{"formula": "melt-quenched amorphous As₃₂Sb₂₆Se₄₂", "xc": "ML-r2SCAN with HSE06's shift", "remark": "a learned potential made the glass; this method failed a lab check", "predicted band gap energy by the Tauc method [eV]": 1.0}
{"formula": "melt-quenched amorphous Si₃₄Te₅₅Se₁₁", "xc": "ML-r2SCAN with HSE06's shift", "remark": "a learned potential made the glass; this method failed a lab check", "predicted band gap energy by the Tauc method [eV]": 1.3}
{"formula": "melt-quenched amorphous 59.3Al₂O₃·30.5SiO₂·10.2Y₂O₃", "xc": "ML-r2SCAN with HSE06's shift", "remark": "a learned potential made the glass; this method failed a lab check", "predicted band gap energy by the Tauc method [eV]": 6.0}
{"formula": "amorphous Ge42Al35La23 oxide", "xc": "ML-r2SCAN with HSE06's shift", "remark": "a learned potential made the glass; this method failed a lab check", "predicted band gap energy by the Tauc method [eV]": 5.3}
{"formula": "melt-quenched amorphous 35.9Ta₂O₅·59.2HfO₂·4.9Al₂O₃", "xc": "ML-r2SCAN with HSE06's shift", "remark": "a learned potential made the glass; this method failed a lab check", "predicted band gap energy by the Tauc method [eV]": 4.8}
{"formula": "melt-quenched amorphous La₀.₆₅Zr₀.₂₄Ta₀.₁₁O₀.₈₈₃N₀.₅₆₅", "xc": "ML-r2SCAN with HSE06's shift", "remark": "a learned potential made the glass; this method failed a lab check", "predicted band gap energy by the Tauc method [eV]": 3.2}
{"formula": "melt-quenched amorphous 78.5SiO₂·7.5Al₂O₃·14BaO", "xc": "ML-r2SCAN with HSE06's shift", "remark": "a learned potential made the glass; this method failed a lab check", "predicted band gap energy by the Tauc method [eV]": 6.7}
{"formula": "melt-quenched amorphous 82.4GeO₂·17.6Al₂O₃", "xc": "ML-r2SCAN with HSE06's shift", "remark": "a learned potential made the glass; this method failed a lab check", "predicted band gap energy by the Tauc method [eV]": 4.5}